Rough figures, taken from calculations and perturbed at random.

This section concerns Fm-3m MgO(100) on R-3m B6As(10-11), whose valence band discontinuity ΔE_v (positive if higher in MgO) in approximate r2SCAN+rVV10 with HSE06 band edges is about 0.13 eV.
The valence band discontinuity ΔE_v (positive if higher in PbClF) that approximate r2SCAN+rVV10 with HSE06 band edges assigns to P4/nmm PbClF(001) on P4mm PbTiO3(100) is -2.4 eV.
According to approximate r2SCAN+rVV10 with HSE06 band edges, the valence band discontinuity ΔE_v (positive if higher in Ge₂Sb₂Te₅) for Ge₂Sb₂Te₅(0001) (P3̄m1) grown on La₂O₂Se(0001) (P3̄m1) equals 1.22 eV.
Approximate r2SCAN+rVV10 with HSE06 band edges valence band discontinuity ΔE_v (positive if higher in TeO₂) for P41212 TeO2(100) on R-3m RbDyS2(11-20) (remark: 4f levels left out): about -1.57 eV.
We report the approximate r2SCAN+rVV10 with HSE06 band edges valence band discontinuity ΔE_v (positive if higher in KH) for KH(100) (Fm3̄m) grown on NaLuS₂(101̄4) (R3̄m) as about -1.3 eV.
Applied to B₆O(0001) (R3̄m) grown on Si₂N₂O(110) (Cmc2₁), approximate r2SCAN+rVV10 with HSE06 band edges gives the valence band discontinuity ΔE_v (positive if higher in B₆O) as 1.0 eV.
The approximate r2SCAN+rVV10 with HSE06 band edges number for the valence band discontinuity ΔE_v (positive if higher in TiS₂) of P-3m1 TiS2(0001) on P63/mmc InSe(0001) is about -0.04 eV.
For P-31m CaSb2O6(11-20) on R-3 CaSnF6(01-12), the valence band discontinuity ΔE_v (positive if higher in CaSb₂O₆) at the approximate r2SCAN+rVV10 with HSE06 band edges level of theory is 2.26 eV.
Note that the approximate r2SCAN+rVV10 with HSE06 band edges valence band discontinuity ΔE_v (positive if higher in ZnGa₂O₄) for ZnGa₂O₄(100) (Fd3̄m) grown on BaHfN₂(001) (P4/nmm) is about -2.86 eV.
Note that the approximate r2SCAN+rVV10 with HSE06 band edges valence band discontinuity ΔE_v (positive if higher in BaAl₂O₄) for BaAl₂O₄(0001) (P6₃22) grown on MoTe₂(0001) (P6₃/mmc) is -1.61 eV.
Based on approximate r2SCAN+rVV10 with HSE06 band edges, the valence band discontinuity ΔE_v (positive if higher in LaCuOS) for LaCuOS(001) (P4/nmm) grown on BaHBr(001) (P4/nmm) is estimated at about 1.83 eV.
Density functional theory with approximate r2SCAN+rVV10 with HSE06 band edges puts the valence band discontinuity ΔE_v (positive if higher in ZnS) for ZnS(110) (F4̄3m) grown on TbNiSb(110) (F4̄3m) (remark: 4f levels left out) at -1.7 eV.
System: P63mc CdS(10-10) on Fm-3m Mg2Si(110); functional: approximate r2SCAN+rVV10 with HSE06 band edges; valence band discontinuity ΔE_v (positive if higher in CdS): about -1.48 eV.
What does approximate r2SCAN+rVV10 with HSE06 band edges give for the valence band discontinuity ΔE_v (positive if higher in RbIO₃) of R3m RbIO3(11-20) on R3c BiAlO3(11-20)? 0.1 eV.
